Compound; Space group; Functional; Reflectivity at the dip [%]
IrSc2Si3; Fmmm, orthorhombic; ML-r²SCAN; 44.8